Estimates, from a fitted model

# ML-estimated band gap E_g [eV]; ML-estimated highest phonon frequency [cm⁻¹]; ML-estimated shear modulus G [GPa]; ML-estimated heat of formation [eV/at.]
Gd4Ti(SO)4 1.1, 584, 47.7, -3.0
Cd2.4Ca0.6Te2MoO10 3.8, 850, 24.1, -1.7
BiCl0.95Br0.05O 3.3, 499, 28.0, -1.3
AlTbTe3 1.2, 311, 16.3, -1.1
Gd1.95La0.05Mo4O15 [P-1] 3.5, 955, 31.5, -2.5
Al0.27AgGa0.73O2 2.6, 708, 56, -1.7
Ag2ZnGe2S6 2.5, 432, 19.9, -0.48
GaSe0.1S0.9 2.6, 368, 21.6, -1.0